Properties predicted by machine learning for known or invented materials:

According to an ML model of the study of adsorption in HSE06 (starting from r2SCAN's structures), the (20-1) monoclinic HfPtZn11 surface (space group #12) has a HSE06 ΔE_ads(H) of -0.42 eV.
At the ML-HSE06+SOC level, the junction between Ga0.0625In0.9375As and In0.25Al0.75As0.1875Sb0.8125 on Al0.8125Ga0.1875Sb(001) (remark: this method failed a lab check) shows a valence band offset E_v(In0.9375Ga0.0625As) − E_v(In0.25Al0.75As0.1875Sb0.8125) of -0.15 eV.
According to ML-r2SCAN, the Sb3Zr/a-Al2O3 interface (remark: a learned potential made the glass; this method failed a lab check) has an effective workfunction Φ_eff of 4.51 eV.
At the ML-r2SCAN level, the W3Ta/a-ZrO2 interface (remark: a learned potential made the glass; this method failed a lab check) shows an effective workfunction Φ_eff of 4.00 eV.
At the ML model of the study of a defect (r2SCAN, against HSE06's band edges) level, a Tc-for-Si substitution in tetragonal SiS2 (space group #122) (remark: further charges may be stable) shows a formation energy of the defect with the Fermi level at mid-gap, under growth conditions that favour it of 1.89 eV.
At the ML-r2SCAN level, orthorhombic ScRhB4 (space group #65) shows a bulk modulus of 233 GPa.
According to ML-r2SCAN, monoclinic Ga2TeSe2 (space group #9) has an effective hole mass of 0.81 m_e.
At the ML-r2SCAN+rVV10 level, the (10-14) rhombohedral Nd2N surface (space group #166) shows a work function Φ of 2.74 eV.
At the ML-r2SCAN level, hexagonal ErZnSn (space group #194) shows a room-temperature resistivity of 26.6 μΩ-cm.
According to ML-r2SCAN+rVV10, Rb2CaPbBr6 (space group R3) has a CBM effective mass of 1.12 m_e.
According to ML-r2SCAN with HSE06 band edges, a film of Pt2Si on AlGaN2 (0001) (remark: this method failed a lab check) has a barrier height Φ_Bn of 1.88 eV.
According to ML-r2SCAN, a film of AgZn on diamond (001) has a γ_int of 4.44 J/m2.
According to an ML model of a dielectric-dependent hybrid+SOC, the junction between KTaO3 and Pb0.5Ca0.5SnO3 on BaSn0.25Ti0.75O3(001) (remark: this method failed a lab check) has a valence band offset E_v(KTaO3) − E_v(Ca0.5Pb0.5SnO3) of -0.73 eV.
At the ML-r2SCAN+rVV10 level, Ti3Ni2P3 (space group P3m1) shows an estimated E_gap of 0.00 eV.
According to ML-r2SCAN+rVV10 with HSE06 band edges, P4/nmm WO3(001) on Fm-3m Cs2SnCl6(100), fit 3 has a valence band offset E_v(WO3) − E_v(Cs2SnCl6) of -1.43 eV.
According to ML-r2SCAN+rVV10, a-Ge44Te34S22 (at.%) (remark: a learned potential made the glass) has a density of 4.76 g/cm^3.